Estimated by a model fitted to DFT

Crystal; Space group; Case; Method; Result
β-Ga2O3; -; C substituting for Ga directly beside the Ti-on-Ga substitution; surrogate HSE06; binding energy for E_F pinned at the conduction band's bottom 0.31 eV
wurtzite AlN; P63mc; complex of a C_N substitution and Re at an Al site; ML-HSE06; binding energy (positive if they attract) (C_N(-1) + Re_Al(0) → C_N–Re_Al(-1)) 0.54 eV
monoclinic HfO2; P21/c; O interstitial next to substitutional La on the Hf site; ML-HSE06; binding energy for La_Hf(-1) + O_i(+2) → La_Hf–O_i(+1) 1.25 eV
alpha-GaN; -; 1NN complex of Ge at a site normally held by Ga with a single Na interstitial; estimated HSE06; binding energy (positive if they attract) (Fermi level at mid-gap) -0.47 eV
α-quartz SiO2; -; nearest-neighbor pair of a F_i interstitial and the Si vacancy; surrogate HSE06; binding energy, neutral complex from neutral partners 2.23 eV
3C-SiC; F-43m; P-on-Si substitution paired with Be occupying one Si site at nearest-neighbour distance; estimated HSE06; binding energy for E_F pinned at the valence band's top 0.14 eV
Hf0.5Zr0.5O2 in hafnia's polar orthorhombic form, with Hf and Zr in alternate (001) planes; -; interstitial Na atom next to a single Zn atom replacing Zr; ML-estimated HSE06; binding energy (positive if they attract) (Zn_Zr(-2) + Na_i(-1) → Zn_Zr–Na_i(-3)) 1.1 eV
zinc-blende GaAs; F-43m; substitutional P on the Ga sublattice beside B substituting for Ga; surrogate HSE06; association energy for B_Ga(0) + P_Ga(+1) → B_Ga–P_Ga(+1) 0.05 eV
bulk 2H-WSe2; -; F_Se substitutional defect with the O_i defect as its nearest neighbour; surrogate HSE06; energy gain upon F_Se(+1) + O_i(0) → F_Se–O_i(+1) 0.67 eV
theta-Al2O3; -; Sn on Al's site next to a vacancy of O; ML-estimated HSE06; binding energy evaluated at the valence band's top -1.08 eV
rutile TiO2; -; B_Ti substitution paired with Cl in place of one O atom; ML-estimated HSE06; binding energy of the pair in charge state +3 1.41 eV
diamond-cubic Ge; Fd-3m; Al occupying one Ge site paired with substitutional Au on the Ge site at nearest-neighbour distance; ML-predicted HSE06; association energy for Al_Ge(-1) + Au_Ge(0) + h⁺ → Al_Ge–Au_Ge(0) 0.63 eV
diamond; -; complex of zinc in place of one carbon atom and an extra, interstitial chlorine atom; ML-HSE06; binding energy (positive if they attract) (Zn_C(-1) + Cl_i(+1) → Zn_C–Cl_i(0)) 3.51 eV